Estimates, from a fitted model

# ML-estimated high-frequency relative permittivity; ML-estimated thermal conductivity [W/(m K)]; ML-estimated highest Γ-point phonon frequency [cm⁻¹]; ML-estimated mean atomic volume [Å³]; ML-estimated static dielectric constant
BaLa2MnSe5 7.3 0.86 244 27 21.5
Cd0.09Zn0.91Ga2S4 5.4 3.93 369 21 8.8